Surrogate-model predictions

Compound, Space group, System, Method, Remark, Result
ZnTe, "F-43m, no. 216", "copper hopping between interstitial positions, zinc-blende, 2+ charge state", ML-HSE06, -, migration barrier 0.43 eV
monoclinic HfO2, P21/c, interstitial Li next to interstitial Na, ML-estimated HSE06, -, binding energy (positive if they attract) (Li_i(-1) + Na_i(+1) → Li_i–Na_i(0)) 0.65 eV
rutile GeO2, -, vacancy-beryllium pair (V_O–Be_i), ML-estimated HSE06, shallow levels aren't counted, transition level above valence band (+4/+2) 1.5 eV
GaAs, "F-43m, no. 216", "niobium hopping between interstitial positions, zinc-blende, 1+ charge state", ML-estimated HSE06, -, migration barrier 1.47 eV
ZnGaInO4, "P2/m, no. 10", "titanium-vacancy pair (Ti_Zn–V_O), long-range-ordered alloy", ML-estimated HSE06, shallow levels aren't counted, transition level below conduction band (+4/+2) 0.94 eV
hexagonal GaN, -, fluorine-tin pair (F_N–Sn_Ga), ML-predicted HSE06, -, binding energy (positive if they attract) (F_N(+2) + Sn_Ga(+1) → F_N–Sn_Ga(+3)) -1.38 eV
w-AlN, -, tin-titanium pair (Sn_Al–Ti_Al), surrogate HSE06, shallow levels aren't counted, transition level above valence band (+2/+1) 2.94 eV
MgO, "Fm-3m, no. 225", "vacancy-assisted diffusion of substitutional lanthanum on magnesium sites, rock-salt, 1- charge state", ML-r2SCAN, -, migration barrier 2.87 eV
4H-SiC, -, platinum-zinc pair (Pt_Si–Zn_Si), ML-predicted HSE06, -, binding energy (positive if they attract) (between neutral defects) 0.92 eV
zincblende GaP, "F-43m, no. 216", nitrogen-sodium pair (N_P–Na_Ga), estimated HSE06, shallow levels aren't counted, transition level below conduction band (-1/-2) 1.65 eV
B4 ZnO, -, vacancy-lithium pair (V_O–Li_i), ML-HSE06, -, binding energy (positive if they attract) (v_O(0) + Li_i(+1) → v_O–Li_i(+1)) 0.1 eV
ZnSe, "F-43m, no. 216", "vacancy-assisted diffusion of substitutional scandium on zinc sites, zinc-blende, 1- charge state", ML-predicted r2SCAN, -, migration barrier 1.47 eV
BeO, "P6_3mc, no. 186", "vacancy-assisted diffusion of substitutional gallium on beryllium sites, wurtzite, 1- charge state", surrogate HSE06, -, migration barrier 2 eV
β-Ga2O3, -, germanium-yttrium pair (Ge_Ga–Y_Ga), surrogate HSE06, -, binding energy (positive if they attract) (Ge_Ga(+1) + Y_Ga(0) → Ge_Ga–Y_Ga(+1)) 0.05 eV
zinc-blende SiGe, F-43m, "C on Si's site next to Ga on Ge's site, an ordered alloy", estimated HSE06, -, binding energy (positive if they attract) (between neutral defects) 0.24 eV
bixbyite In2O3, "Ia-3, no. 206", molybdenum-nickel pair (Mo_In–Ni_In), ML-HSE06, shallow levels aren't counted, transition level below conduction band (+2/+1) 0.62 eV
rhombohedral AlLaO3, "R-3c, no. 167", nitrogen-tungsten pair (N_O–W_La), ML-HSE06, -, binding energy (positive if they attract) (N_O(-1) + W_La(+1) → N_O–W_La(0)) 0.82 eV
ZrO2, P21/c, "Bi migration by the interstitial mechanism, monoclinic, charge +1", ML-predicted HSE06, -, migration barrier 2.07 eV
ZrHfO4, "Pc, no. 7", "gallium-lutetium pair (Ga_O–Lu_Hf), long-range-ordered alloy", ML-predicted HSE06, shallow levels aren't counted, transition level above valence band (0/-1) 3.24 eV
CuAu-type GaInAs2, -, "manganese-yttrium pair (Mn_In–Y_In), long-range-ordered alloy", surrogate HSE06, -, binding energy (positive if they attract) (Fermi level at the conduction band's bottom) 0.04 eV
h-BN, P63/mmc, Nb on B's site next to Sc on B's site, estimated HSE06, shallow levels aren't counted, transition level above valence band (-1/-2) 5.24 eV
SiO2, "P3_221, no. 154", "hydrogen hopping between interstitial positions, α-quartz, 1+ charge state", ML-r2SCAN, -, migration barrier 0.48 eV
diamond-cubic Ge, -, aluminum-tellurium pair (Al_Ge–Te_Ge), ML-estimated HSE06, -, binding energy (positive if they attract) (Al_Ge(-1) + Te_Ge(+2) → Al_Ge–Te_Ge(+1)) 0.84 eV
2H-MoS2, P63/mmc, interstitial C next to interstitial K, ML-HSE06, -, binding energy (positive if they attract) (between neutral defects) 1.01 eV
c-Si, -, silver-boron pair (Ag_Si–B_Si), surrogate HSE06, -, binding energy (positive if they attract) (between neutral defects) 0.8 eV
2H-WS2, -, calcium-vacancy pair (Ca_W–V_W), ML-HSE06, shallow levels aren't counted, transition level above valence band (0/-1) 0.57 eV
Sc2O3, "Ia-3, no. 206", "silver hopping between interstitial positions, bixbyite, 2+ charge state", ML-estimated HSE06, -, migration barrier 1.48 eV
zircon (ZrSiO4), -, aluminum-titanium pair (Al_Si–Ti_Si), surrogate HSE06, -, binding energy (positive if they attract) (Al_Si(-1) + Ti_Si(0) → Al_Si–Ti_Si(-1)) 0.05 eV
tetragonal rutile SnO2, -, potassium-phosphorus pair (K_Sn–P_O), estimated HSE06, -, binding energy (positive if they attract) (between neutral defects) 5.73 eV